Neural-network predictions for real and hypothetical materials (not first-principles results):

Crystal  Space group  System  Theory  Remark  Result
YGaTiO5  No. 55  (120) slab  ML-r²SCAN  -  IP 6.6 eV
Cr9Hg3W2O24  Cmcm  -  ML-r2SCAN+U  -  incompressibility 159 GPa
amorphous La0.6Nb0.21B0.19O1.71  -  -  ML-r2SCAN+rVV10  a learned potential made the glass  formation energy per atom -3.4 eV per atom
amorphous Si54Al26B20 oxynitride with 50% N  -  -  ML-r2SCAN+rVV10  a learned potential made the glass  formation energy per atom -1.9 eV per atom
amorphous BaAlOxNy (Ba:Al = 51:49, O:N = 88:12)  -  -  ML-r2SCAN+rVV10  a learned potential made the glass  gravimetric density 4.6 g/cm^3
Rh2Sn contact to Ge (111)  -  -  ML-r2SCAN with HSE06 band edges  this method failed a lab check  barrier height ΦBn 0.7 eV
LaBi2ScO6  No. 146  -  ML-r²SCAN  -  G 25 GPa
CuAuIn2S4  No. 42  Au-site vacancy  ML-r2SCAN with HSE06 band edges  further charges may be stable  acceptor ionization energy (0/−) 0.1 eV
NbS3  No. 14  substitutional Cl on the S site  ML-r2SCAN+rVV10 with HSE06 band edges  further charges may be stable  (+/0) charge transition level above the VBM 0.3 eV
PdInGa  No. 216  -  ML-r²SCAN  -  G 22 GPa
CsBH4  P42/nmc  (102) surface  ML-r²SCAN  -  IP 6.6 eV
V2RhIr  No. 65  (221) slab  ML-r²SCAN  -  workfunction 4.6 eV
ZnFeMoO4  No. 74  -  ML-r2SCAN+U  -  valence-band hole effective mass 2.4 mₑ
NdCu4Hg  F-43m  -  ML-r²SCAN  -  incompressibility 111 GPa
Zn (0001)/corundum-type Ga2O3 (0001) stack  -  -  ML-r2SCAN+rVV10  this method failed a lab check  work of separation 0.9 J m-2
Cu9Ni12Ag2Pd9  No. 139  -  ML-r²SCAN  -  plasma energy 4.8 eV
V3Fe2Si3Ni10Rh3  No. 160  (0001) slab  ML-r²SCAN  -  DFT-r2SCAN CH3 adsorption energy 0.4 eV
Li3AlAs2  No. 72  -  ML-r²SCAN  -  G 29 GPa
HfTiGeO6  P21/c  at 300 K  ML-r²SCAN  -  isotopically pure lattice thermal conductivity 5 W/(m·K)
K2S3  No. 36  -  ML-r2SCAN+rVV10  -  valence-band hole effective mass 4 mₑ
YB2  No. 191  -  ML-r2SCAN, quasi-harmonic to first order  -  mean linear thermal expansion coefficient at 300 K from r2SCAN 7 ppm/°C
In0.375Al0.4375Ga0.1875As/In0.3125Ga0.6875As0.6875Sb0.3125 on a (001) AlAs0.9375P0.0625 substrate  -  -  ML-HSE06 + spin-orbit coupling  this method failed a lab check  valence-band edge of the first layer above that of the second layer -0.7 eV
MnCrF4  No. 14  -  ML-HSE06  -  estimated E_gap 3.6 eV
Y2ZrCu12Ge6Pt6  No. 123  (001) slab  an ML model of the study of adsorption in HSE06+D4 (starting from r2SCAN's structures)  -  H* adsorption energy ΔE_ads (hybrid DFT, HSE06+D4) -0.4 eV